Surrogate-model predictions for real and hypothetical materials (not calculations):

According to ML-r2SCAN meta-GGA, NaHf2(PO4)3 (R-3c) (calculated at 300 K) has an isotopically pure κph of 1.67 W m-1 K-1. According to ML-r2SCAN meta-GGA, ScAl2Cr3Ga3O18 (Pmmn) (calculated at 300 K) has an isotopically pure κph of 5.3 W m-1 K-1. According to ML-r²SCAN+rVV10, Fr2ThBr4Cl2 (C2/m) (calculated at 300 K) has an isotopically pure κph of 0.36 W m-1 K-1. At the ML-r2SCAN meta-GGA level, ordered ZnSn0.5Si0.5Sb2 (I-4) shows an isotopically pure average lattice thermal conductivity at 300 K (r2SCAN, BTE) of 13.9 W m-1 K-1. According to ML-r²SCAN+rVV10, Y2SnTe4 (C2/m) (calculated at 300 K) has an isotopically pure κph of 1.13 W m-1 K-1. At the ML-r2SCAN meta-GGA level, Na6UO6 (R-3) shows an isotopically pure average lattice thermal conductivity at 300 K (r2SCAN, BTE) of 3.6 W m-1 K-1. At the ML-r2SCAN meta-GGA level, ErTaO4 (P2/c) (calculated at 300 K) shows an isotopically pure κph of 6.5 W m-1 K-1. At the ML-r²SCAN+U level, ZnMg4O5 (Immm) (at 300 K) shows an isotopically pure κph of 17.8 W m-1 K-1. According to ML-r2SCAN meta-GGA, KBiClF3 (Pbca) (calculated at 300 K) has an isotopically pure κph of 0.82 W m-1 K-1. According to ML-r²SCAN+U, Li3MnO4 (Pnma) (calculated at 300 K) has an isotopically pure κph of 9.3 W m-1 K-1. According to ML-r2SCAN meta-GGA, SmIn2Fe3O9 (P63cm) (temperature: 300) has an isotopically pure average lattice thermal conductivity at 300 K (r2SCAN, BTE) of 7.8 W m-1 K-1. At the ML-r2SCAN meta-GGA level, CuMg2GaS4 (I-4) (temperature: 300) shows an isotopically pure average lattice thermal conductivity at 300 K (r2SCAN, BTE) of 8.1 W m-1 K-1. According to ML-r2SCAN meta-GGA, ScTa3O6 (P63/mcm) (calculated at 300 K) has an isotopically pure κph of 34 W m-1 K-1. At the ML-r²SCAN+rVV10 level, Re4Xe3O10F14 (P-1) (calculated at 300 K) shows an isotopically pure κph of 0.84 W m-1 K-1. At the ML-r²SCAN+rVV10 level, Mg2ZnAs2 (P21/m) (calculated at 300 K) shows an isotopically pure κph of 1.56 W m-1 K-1. According to ML-r2SCAN meta-GGA, BaAl2O4 (Pnma) (calculated at 300 K) has an isotopically pure κph of 6.2 W m-1 K-1. According to ML-r²SCAN+U, C32H20Cu2Mo4N4O17 (P-1) (at 300 K) has an isotopically pure κph of 1.50 W m-1 K-1. According to ML-r2SCAN meta-GGA, K4V2O7 (P-42m) (temperature: 300) has an isotopically pure average lattice thermal conductivity at 300 K (r2SCAN, BTE) of 0.67 W m-1 K-1. According to ML-r²SCAN+rVV10, Mg2CdSe3 (P63mc) (at 300 K) has an isotopically pure κph of 7.5 W m-1 K-1. According to ML-r2SCAN meta-GGA, ZnInAlGeN4 (I-4) (temperature: 300) has an isotopically pure average lattice thermal conductivity at 300 K (r2SCAN, BTE) of 52 W m-1 K-1. At the ML-r²SCAN+U level, Ra3GeNiO6 (R-3c) (calculated at 300 K) shows an isotopically pure κph of 2.86 W m-1 K-1. At the ML-r2SCAN meta-GGA level, Ba4HfSn3Si12O36 (P312) shows an isotopically pure average lattice thermal conductivity at 300 K (r2SCAN, BTE) of 3.05 W m-1 K-1. At the ML-r²SCAN+rVV10 level, SnZn2Te3 (Cc) shows an isotopically pure average lattice thermal conductivity at 300 K (r2SCAN, BTE) of 3.22 W m-1 K-1. According to ML-r²SCAN+rVV10, MgP2I2 (P-3m1) (temperature: 300) has an isotopically pure average lattice thermal conductivity at 300 K (r2SCAN, BTE) of 7.4 W m-1 K-1. At the ML-r2SCAN meta-GGA level, Cu2GeO3 (C2/c) (temperature: 300) shows an isotopically pure average lattice thermal conductivity at 300 K (r2SCAN, BTE) of 8.1 W m-1 K-1. At the ML-r²SCAN+rVV10 level, SrTe2O7 (P2/c) shows an isotopically pure average lattice thermal conductivity at 300 K (r2SCAN, BTE) of 3.03 W m-1 K-1. According to ML-r2SCAN meta-GGA, Be3(AsO4)2 (C2/c) (calculated at 300 K) has an isotopically pure κph of 17.5 W m-1 K-1. At the ML-r²SCAN+rVV10 level, BaLaAgS3 (C2/m) (temperature: 300) shows an isotopically pure average lattice thermal conductivity at 300 K (r2SCAN, BTE) of 1.34 W m-1 K-1. According to ML-r2SCAN meta-GGA, melilite-type Ba2FeGe2O7 (temperature: 300) has an isotopically pure average lattice thermal conductivity at 300 K (r2SCAN, BTE) of 1.65 W m-1 K-1. At the ML-r2SCAN meta-GGA level, RbTlGeO3 (P-1) shows an isotopically pure average lattice thermal conductivity at 300 K (r2SCAN, BTE) of 0.90 W m-1 K-1. At the ML-r2SCAN meta-GGA level, NdNbO4 (P2/c) (calculated at 300 K) shows an isotopically pure κph of 6.6 W m-1 K-1. According to ML-r2SCAN meta-GGA, Ag6SbAsS6 (R3) (calculated at 300 K) has an isotopically pure κph of 0.36 W m-1 K-1.